The numbers that follow are not calculations or measurements: all are machine-learned estimates of what the specified method would give. Some random noise has been added.

The ML-predicted HSE06 prediction for the defect-defect binding energy of a complex of a single Nb interstitial and interstitial Zr at nearest-neighbour separation in Si (remark: all defects neutral) is 1.1 eV.
For the Ru_Si substitutional defect and the Ru_Si substitutional defect in adjacent positions in the SiGe, ordered as zinc blende (the real alloy is random) lattice, we find the ML-predicted HSE06 complex binding energy (sum of the two neutral formation energies minus that of the neutral pair) to be 0.4 eV.
Note on the H interstitial adjacent to Co occupying one Ge site in SiGe, ordered as zinc blende (the real alloy is random): pair binding strength (energy by which the neutral pair lies below its separate neutral constituents) with ML-predicted HSE06 is 2.3 eV.
In this work, the interstitial binding energy (relative to the existing neutral cluster and a distant neutral interstitial, positive if bound) for an extra Nb atom between lattice sites added to a dopant-vacancy complex of composition ZnV in Si (Fd-3m) at the ML-predicted HSE06 level is about 2.66 eV.
Question: For Si with the Pd_i defect sitting right next to W substituting for Si, what is the binding energy (separated minus paired, all defects neutral) in ML-predicted HSE06? Answer: 2.5 eV.
For a vacancy whose nearest neighbours include two Zn and two C in Si (Fd-3m) (remark: all defects neutral), the ML-predicted HSE06 total binding energy is about 4.5 eV.
For the binding energy (cost of moving the two defects far apart, all species neutral) of a vacancy left by a missing Ge atom as a nearest neighbour of the La-on-Ge substitution in SiGe, ML-predicted HSE06 yields about 3.22 eV.
In ML-predicted HSE06, the defect-pair binding energy (all species neutral, positive for attraction) associated with Ge with the Co-on-Ge substitution sitting right next to substitutional C is 0.28 eV.
At the ML-predicted HSE06 level, the defect-defect binding energy for one Ta atom in an interstitial position adjacent to substitutional Sb on the Ge site in SiGe (F-43m) (remark: all defects neutral) is 0.53 eV.
In the case of a single Hf atom replacing Ge as a nearest neighbour of Ba at a site normally held by Si in SiGe, ordered as zinc blende (the real alloy is random) (remark: all defects neutral), the pairwise binding energy from ML-predicted HSE06 is 2.6 eV.
Here the sequential binding energy (energy with which the preformed neutral cluster holds one further neutral interstitial) for a vacancy with three Se on neighbouring lattice sites in germanium after capturing the Mn interstitial is given by ML-predicted HSE06 as 2.3 eV.
For reference, the ML-predicted HSE06 stepwise interstitial binding energy for one Al atom in an interstitial position attached to the vacancy-dopant cluster SeV in germanium (remark: all defects neutral) is 4.7 eV.
